Estimates for ideal, clean interfaces

{"formula": "I4/mmm Tb2O2Te(102) on I4/mcm TlSe(100)", "xc": "ML-estimated r2SCAN+rVV10", "separation work [J m-2]": 0.54}
{"formula": "cubic Fe(110) on cubic InAs(110)", "xc": "ML-estimated r2SCAN+rVV10", "remark": "this method failed a lab check: work of separation", "separation work [J m-2]": 2.12}
{"formula": "cubic ScAl3(100) on NaCl-type GdSb(100)", "xc": "ML-estimated r2SCAN+rVV10", "separation work [J m-2]": 1.51}
{"formula": "NaCl-type TbAs(100) on cubic PbSe(100)", "xc": "ML-estimated r2SCAN+rVV10", "remark": "this method failed a lab check: work of separation", "separation work [J m-2]": 0.53}
{"formula": "δ-TaNi3(010) on hexagonal LaGa2(10-12)", "xc": "ML-estimated r2SCAN+rVV10", "separation work [J m-2]": 3.76}
{"formula": "P21/m TaSe3(001) on Fm-3m Pd(100)", "xc": "ML-estimated r2SCAN+rVV10", "separation work [J m-2]": 1.9}
{"formula": "cubic NiAl(110) on cubic SrCl2(110)", "xc": "ML-estimated r2SCAN+rVV10", "remark": "this method failed a lab check: work of separation", "separation work [J m-2]": 0.38}
{"formula": "cubic ScB12(100) on kesterite-type Cu2ZnSnS4(001)", "xc": "ML-estimated r2SCAN+rVV10", "remark": "this method failed a lab check: work of separation", "separation work [J m-2]": 1.82}
{"formula": "R32 Ni3Se2(01-12) on Fm-3m TiN(100)", "xc": "ML-estimated r2SCAN+rVV10", "separation work [J m-2]": 0.78}
{"formula": "Mg(0001)/Pd2Si(0001)", "xc": "ML-estimated r2SCAN+rVV10", "remark": "this method has passed no lab check, and failed one on pairs that react", "ideal work of separation (W_sep) [J m-2]": 2.42}
{"formula": "tetragonal ZnP2(001) on polar orthorhombic ZrO2(110)", "xc": "ML-estimated r2SCAN+rVV10", "separation work [J m-2]": 1.2}
{"formula": "tetragonal Hf3Ge2(111) on cubic CoAl(100)", "xc": "ML-estimated r2SCAN+rVV10", "separation work [J m-2]": 5.07}
{"formula": "P63/mmc Hf(0001) on P63/mmc Ti3AlC2(0001)", "xc": "ML-estimated r2SCAN+rVV10", "separation work [J m-2]": 4.41}
{"formula": "hexagonal V2AlC(0001) on CsCl-type VTc(100)", "xc": "ML-estimated r2SCAN+rVV10", "separation work [J m-2]": 5.42}
{"formula": "cubic TbHg(100) on cubic Ni3Ge(111)", "xc": "ML-estimated r2SCAN+rVV10", "separation work [J m-2]": 3.25}
{"formula": "orthorhombic WTe2(001) on cubic LaPt2(111)", "xc": "ML-estimated r2SCAN+rVV10", "separation work [J m-2]": 1.47}
{"formula": "α-GaGeTe(0001) on rhombohedral LiRhO2(0001)", "xc": "ML-estimated r2SCAN+rVV10", "separation work [J m-2]": 0.34}
{"formula": "TiSi2(010) [Cmcm] on cubic SiGe(110)", "xc": "ML-estimated r2SCAN+rVV10", "remark": "this method failed a lab check: work of separation", "separation work [J m-2]": 2.47}
{"formula": "NaCl-type InTe(111) on matlockite-type BaHBr(001)", "xc": "ML-estimated r2SCAN+rVV10", "remark": "this method failed a lab check: work of separation", "separation work [J m-2]": 0.23}
{"formula": "cubic Yb(100) on hexagonal AlB2(10-12)", "xc": "ML-estimated r2SCAN+rVV10", "separation work [J m-2]": 2.54}
{"formula": "TaN(10-10) [P-6m2] on rhombohedral Sb(0001)", "xc": "ML-estimated r2SCAN+rVV10", "separation work [J m-2]": 0.51}
{"formula": "Pm-3m ThTe(111) on P212121 ZnO2H2(010)", "xc": "ML-estimated r2SCAN+rVV10", "remark": "this method failed a lab check: work of separation", "separation work [J m-2]": 2.23}
{"formula": "I4/mcm Mo2B(211) on Cmcm ZrSi2(010)", "xc": "ML-estimated r2SCAN+rVV10", "separation work [J m-2]": 4.28}
{"formula": "P42/mnm RuO2(100) on I-43d Bi4Si3O12(110)", "xc": "ML-estimated r2SCAN+rVV10", "remark": "this method failed a lab check: work of separation", "separation work [J m-2]": 1.17}
{"formula": "orthorhombic YGe3(001) on TiSi2(021) [Cmcm]", "xc": "ML-estimated r2SCAN+rVV10", "separation work [J m-2]": 1.85}
{"formula": "cubic SrF2(111) on trigonal HfSe2(0001)", "xc": "ML-estimated r2SCAN+rVV10", "separation work [J m-2]": 0.24}
{"formula": "K(110)/B-terminated MgB2(0001)", "xc": "ML-estimated r2SCAN+rVV10", "remark": "this method has passed no lab check, and failed one on pairs that react", "ideal work of separation (W_sep) [J m-2]": 1.73}
{"formula": "CuAu(101)/Mo2C(110)", "xc": "ML-estimated r2SCAN+rVV10", "remark": "this method has passed no lab check, and failed one on pairs that react", "ideal work of separation (W_sep) [J m-2]": 3.22}
{"formula": "Ti(0001) on ZnF2(110) (rutile structure)", "xc": "ML-estimated r2SCAN+rVV10", "remark": "this method failed a lab check: a work of adhesion's change between two substrates", "ideal work of separation (W_sep) [J m-2]": 2.33}
{"formula": "tetragonal NbAs(103) on tetragonal FeNi(100)", "xc": "ML-estimated r2SCAN+rVV10", "separation work [J m-2]": 2.86}
{"formula": "hexagonal Cr2AlC(0001) on tetragonal Ca4Sb2O(001)", "xc": "ML-estimated r2SCAN+rVV10", "remark": "this method failed a lab check: work of separation", "separation work [J m-2]": 1.69}
{"formula": "cubic BaNbO3(111) on hexagonal WSe2(0001)", "xc": "ML-estimated r2SCAN+rVV10", "remark": "this method failed a lab check: work of separation", "separation work [J m-2]": 1.46}